ML-r2SCAN gives the (10-10) surface plane of Ca3P2S8 (P-3m1) an ionization potential of 5.84 eV.

ML-r2SCAN with HSE06 band edges predicts that the Sm–c-BN(001) interface (remark: this method failed a lab check; 4f levels left out) has an electron barrier of 3.48 eV.

ML-HSE06 gives amorphous Y0.38Al0.26Sc0.19Si0.17O1.59 (remark: a learned potential made the glass) an estimated gap with tail states of 5.42 eV.

ML-r2SCAN+rVV10 gives AgSbPb2SeBr6 (Pmc21) an estimated band gap of 2.02 eV.

ML-r2SCAN gives amorphous Si0.44Mg0.42Ga0.14O1.51 (remark: a learned potential made the glass) an estimated gap with tail states of 3.99 eV.

ML-r2SCAN+rVV10 predicts that SnO6N2 (P21) has an estimated band gap of 2.65 eV.

ML-r2SCAN predicts that Pd3NiZr4 (P4/mmm) has a shear modulus of 31.1 GPa.

ML-r2SCAN predicts that ZnNbTa2 (P21/m) has a shear modulus of 56 GPa.

ML-r2SCAN gives Tm2GeTe4 (P2/c) a shear modulus of 22.6 GPa.

ML-HSE06 predicts that TiSnO4 (I41/a) has an estimated band gap of 4.27 eV.

ML-r2SCAN+rVV10 with HSE06 band edges predicts that a ThRh3(100) contact to InGaO3(0001), fit 2 (remark: this method failed a lab check) has an electron barrier of -0.02 eV.

ML-r2SCAN predicts that Al3CaGeAs5 (P-1) has a shear modulus of 32.4 GPa.